Estimated by a model fitted to DFT

## Ru(0001) [P63/mmc] on a Rb2O(111) [Fm-3m] substrate
ML-estimated r²SCAN+rVV10 results
remark: this method failed a lab check: work of separation
ideal work of separation: 0.71 J/m²

## Nb5Ge3(101) [I4/mcm] on a BiTaO4(010) [Pnna] substrate
ML-estimated r²SCAN+rVV10 results
remark: this method failed a lab check: work of separation
ideal work of separation: 2.19 J/m²

## SrN2O6(110) [Pa-3] on a GaSb(110) [F-43m] substrate
ML-estimated r²SCAN+rVV10 results
ideal work of separation: 0.29 J/m²

## Ca3SnO(100) [Pm-3m] on a Ca4Bi2O(001) [I4/mmm] substrate
ML-estimated r²SCAN+rVV10 results
ideal work of separation: 0.85 J/m²

## Fm-3m Yb(100) on P-6m2 TaN(10-10)
ML-estimated r²SCAN+rVV10 results
ideal work of separation: 2.37 J/m²

## ZrAl3(001) [I4/mmm] on a CdSe(100) [F-43m] substrate
ML-estimated r²SCAN+rVV10 results
remark: this method failed a lab check: work of separation
ideal work of separation: 1.34 J/m²

## Pm-3m YbPd(110) on Amm2 KNbO3(100)
ML-estimated r²SCAN+rVV10 results
remark: this method failed a lab check: work of separation
ideal work of separation: 0.69 J/m²

## P-3m1 BaMg2P2(0001) on R-3m Ca2AsI(0001)
ML-estimated r²SCAN+rVV10 results
ideal work of separation: 0.25 J/m²

## Cu2CdSiTe4(001) [I-42m] on a PbTiO3(100) [Pm-3m] substrate
ML-estimated r²SCAN+rVV10 results
ideal work of separation: 0.57 J/m²

## Pt(001) on Mo2C(110)
ML-estimated r²SCAN+rVV10 results
remark: this method has passed no lab check, and failed one on pairs that react
ideal work of separation: 4.69 J/m²

## MgF2(101) [P42/mnm] on a La4Ti3O12(0001) [R-3] substrate
ML-estimated r²SCAN+rVV10 results
ideal work of separation: 0.91 J/m²

## NdSe(100) [Fm-3m] on a SrAs(10-10) [P-62m] substrate
ML-estimated r²SCAN+rVV10 results
remark: this method failed a lab check: work of separation
ideal work of separation: 0.99 J/m²

## Cmcm YGe(001) on R-3m RbNdS2(0001)
ML-estimated r²SCAN+rVV10 results
remark: this method failed a lab check: work of separation
ideal work of separation: 0.24 J/m²

## YMg(100) [Pm-3m] on a Co2MnSi(211) [Fm-3m] substrate
ML-estimated r²SCAN+rVV10 results
ideal work of separation: 3.39 J/m²

## ZrS(001) [P4/nmm] on a BaSrTi2O6(110) [I4mm] [perovskite (100)] substrate
ML-estimated r²SCAN+rVV10 results
remark: this method failed a lab check: work of separation
ideal work of separation: 0.77 J/m²

## HfSe3(001) [P21/m] on a Bi2Te3(0001) [R-3m] substrate
ML-estimated r²SCAN+rVV10 results
ideal work of separation: 0.28 J/m²

## Pt(111) [Fm-3m] on a ZnSnAs2(110) [I-42d] substrate
ML-estimated r²SCAN+rVV10 results
remark: this method failed a lab check: work of separation
ideal work of separation: 2.41 J/m²

## Pmc21 InGaN2(010) [wurtzite (10-10)] on Pbcn MgNb2O6(100)
ML-estimated r²SCAN+rVV10 results
ideal work of separation: 1.74 J/m²

## Pm-3m LuMg(100) on I4/mcm Zr2Ni(110)
ML-estimated r²SCAN+rVV10 results
ideal work of separation: 2.95 J/m²

## HfB2(10-11) [P6/mmm] on a MnAs(10-10) [P63/mmc] substrate
ML-estimated r²SCAN+rVV10 results
ideal work of separation: 2.08 J/m²

## K(110) on YB2(10−11) (aluminium diboride structure)
ML-estimated r²SCAN+rVV10 results
remark: this method has passed no lab check, and failed one on pairs that react
ideal work of separation: 0.77 J/m²

## Cmcm CrB(021) on Pnma NiSi(001)
ML-estimated r²SCAN+rVV10 results
ideal work of separation: 4.59 J/m²

## TaAs(001) [I41md] on a HfSiO4(101) [I41/amd] substrate
ML-estimated r²SCAN+rVV10 results
remark: this method failed a lab check: work of separation
ideal work of separation: 1.77 J/m²

## Pd2Si(10-10) [P-62m] on a HfS2(0001) [P-3m1] substrate
ML-estimated r²SCAN+rVV10 results
remark: this method failed a lab check: work of separation
ideal work of separation: 0.83 J/m²

## Ta(110) on Zr-terminated CaZrO3(010)
ML-estimated r²SCAN+rVV10 results
remark: this method failed a lab check: a work of adhesion's change between two substrates
ideal work of separation: 2.26 J/m²

## Nb2Se3(10-1) [P21/m] on a CsCl(110) [Pm-3m] substrate
ML-estimated r²SCAN+rVV10 results
remark: this method failed a lab check: work of separation
ideal work of separation: 0.38 J/m²

## TbTe(100) [Fm-3m] on a MnO2(100) [P42/mnm] substrate
ML-estimated r²SCAN+rVV10 results
remark: this method failed a lab check: work of separation
ideal work of separation: 2.56 J/m²

## NbIr(110) [P4/mmm] on a Ti2N(110) [P42/mnm] substrate
ML-estimated r²SCAN+rVV10 results
ideal work of separation: 4.69 J/m²

## ThRh3(111) [Pm-3m] on a NiSi2(111) [Fm-3m] substrate
ML-estimated r²SCAN+rVV10 results
ideal work of separation: 3.64 J/m²

## Cu3Al(001) [Pmmn] on a Co2B(110) [I4/mcm] substrate
ML-estimated r²SCAN+rVV10 results
ideal work of separation: 3.84 J/m²

## Fm-3m Cu(110) on P63/mmc SrIn2P2(0001)
ML-estimated r²SCAN+rVV10 results
remark: this method failed a lab check: work of separation
ideal work of separation: 2.4 J/m²

## TaNi2(001) [I4/mmm] on an Ag(110) [Fm-3m] substrate
ML-estimated r²SCAN+rVV10 results
ideal work of separation: 2.86 J/m²